| compound | symmetry | case | functional | remark | result |
|---|---|---|---|---|---|
| YGaF₄ | No. 15 | interchange of one Ga atom and one Y atom, charge: 0 | ML-DFT-r2SCAN | - | total energy change on exchanging the positions of two nearby atoms 1.68 eV |
| Ag₅Sb | No. 12 | interchange of one Sb atom and one Ag atom, charge: 0 | ML-DFT-r2SCAN | - | total energy change on exchanging the positions of two nearby atoms 0.67 eV |
| GaAs/GaP₀.₆₂₅As₀.₃₇₅ on GaP(001) | - | - | ML-HSE06 + SOC | this method failed a lab check | conduction band offset (GaAs₀.₃₇₅P₀.₆₂₅ relative to GaAs) 0.08 eV |
| amorphous 87Al₂O₃·7La₂O₃·6Y₂O₃ | - | - | ML-r2SCAN+rVV10 | a learned potential made the glass | Young's modulus (Y) 140 GPa |